Machine-learning estimates, not calculations

{"formula": "Pnma IrSi(101) on P63/mmc BN(0001)", "xc": "ML-predicted r2SCAN+rVV10", "remark": "this method failed a lab check: work of separation", "work of interfacial separation [J/m2]": 0.41}
{"formula": "tetragonal Fe₂B(101)/cubic Pt(111) interface", "xc": "ML-predicted r2SCAN+rVV10", "work of interfacial separation [J/m2]": 4.47}